Approximate values from a learned model (not first-principles results).

ScAl$_{3}$C$_{3}$(0001) with an Au(111) overlayer by ML-r2SCAN+rVV10 with HSE06 band edges (remark: this method failed a lab check) => Φ$_{Bn}$ 0.91 eV
R32 Ni3Se2(01-12) on P63/mmc BN(0001), fit 2 by ML-r2SCAN+rVV10 with HSE06 band edges (remark: this method failed a lab check) => Φ$_{Bn}$ 3.43 eV
Im-3m Cr(100) on Fd-3m Ge(111) by ML-r2SCAN+rVV10 with HSE06 band edges (remark: this method failed a lab check) => Φ$_{Bn}$ 0.69 eV
SbI$_{3}$(10$\bar{1}$1) with a MoSi$_{2}$(110) overlayer by ML-r2SCAN+rVV10 with HSE06 band edges (remark: this method failed a lab check) => Φ$_{Bn}$ 0.72 eV
cubic CdSe(111)A with a Ta(100) overlayer, fit 3 by ML-r2SCAN+rVV10 with HSE06 band edges (remark: this method failed a lab check) => Φ$_{Bn}$ -0.13 eV
ScN(100) with a V$_{3}$Sn(100) overlayer by ML-r2SCAN+rVV10 with HSE06 band edges (remark: this method failed a lab check) => Φ$_{Bn}$ -0.01 eV
Pbam Ru5Si3(010) on P-4m2 InGaAs2(112) [zincblende (110)] by ML-r2SCAN+rVV10 with HSE06 band edges (remark: this method failed a lab check) => Φ$_{Bn}$ -0.04 eV
Ca$_{2}$SiO$_{4}$(110) with a MoC(10$\bar{1}$1) overlayer by ML-r2SCAN+rVV10 with HSE06 band edges (remark: this method failed a lab check) => Φ$_{Bn}$ 1.85 eV
NaBr(110) [F$\bar{4}$3m] with a Co$_{2}$FeAl(110) overlayer by ML-r2SCAN+rVV10 with HSE06 band edges (remark: this method failed a lab check) => Φ$_{Bn}$ 1.76 eV
MgAl$_{2}$C$_{2}$(0001) with an Ag(100) overlayer by ML-r2SCAN+rVV10 with HSE06 band edges (remark: this method failed a lab check) => Φ$_{Bn}$ 1.73 eV
YAlO$_{3}$(001) with a TiAl(001) overlayer, fit 2 by ML-r2SCAN+rVV10 with HSE06 band edges (remark: this method failed a lab check) => Φ$_{Bn}$ 2.63 eV
AlGaN$_{2}$(100) [wurtzite (11-20)] with a FePt(100) overlayer by ML-r2SCAN+rVV10 with HSE06 band edges (remark: this method failed a lab check) => Φ$_{Bn}$ 2.14 eV
P63/mmc Ti2AlC(0001) on P-3m1 Hf2N2S(01-11) by ML-r2SCAN+rVV10 with HSE06 band edges (remark: this method failed a lab check) => Φ$_{Bn}$ -0.05 eV
Li$_{2}$CN$_{2}$(101) with a NdCd(100) overlayer by ML-r2SCAN+rVV10 with HSE06 band edges (remark: this method failed a lab check; 4f levels left out) => Φ$_{Bn}$ 1.09 eV
Pm-3m ScAl3(111) on C2/c SnNb2O6(100) by ML-r2SCAN+rVV10 with HSE06 band edges (remark: this method failed a lab check) => Φ$_{Bn}$ 0.64 eV
Pm-3n V3Sb(111) on P63mc CdS(0001)A by ML-r2SCAN+rVV10 with HSE06 band edges (remark: this method failed a lab check) => Φ$_{Bn}$ 0.12 eV
Mg$_{3}$Nb$_{6}$O$_{11}$(11$\bar{2}$0) with a Hf$_{2}$Te(001) overlayer by ML-r2SCAN+rVV10 with HSE06 band edges (remark: this method failed a lab check) => Φ$_{Bn}$ 0.49 eV
cubic CdS(110) with a Pd$_{2}$B(101) overlayer by ML-r2SCAN+rVV10 with HSE06 band edges (remark: this method failed a lab check) => Φ$_{Bn}$ 0.40 eV
P63/mmc Ti2AlC(0001) on Cmcm BaZnOS(010) by ML-r2SCAN+rVV10 with HSE06 band edges (remark: this method failed a lab check) => Φ$_{Bn}$ 0.52 eV
AlP(110) with a TbHg(100) overlayer by ML-r2SCAN+rVV10 with HSE06 band edges (remark: this method failed a lab check; 4f levels left out) => Φ$_{Bn}$ 0.52 eV
cubic CdS(110) with an YRh$_{2}$(100) overlayer by ML-r2SCAN+rVV10 with HSE06 band edges (remark: this method failed a lab check) => Φ$_{Bn}$ 0.11 eV
Cu$_{2}$CdGeTe$_{4}$(001) with a PrMg$_{2}$(110) overlayer by ML-r2SCAN+rVV10 with HSE06 band edges (remark: this method failed a lab check; 4f levels left out) => Φ$_{Bn}$ 0.26 eV
ZnP$_{2}$(001) with a VRh$_{3}$(100) overlayer by ML-r2SCAN+rVV10 with HSE06 band edges (remark: this method failed a lab check) => Φ$_{Bn}$ 0.89 eV
Mg$_{4}$Nb$_{2}$O$_{9}$(0001) with a ScSb(100) overlayer by ML-r2SCAN+rVV10 with HSE06 band edges (remark: this method failed a lab check) => Φ$_{Bn}$ 1.66 eV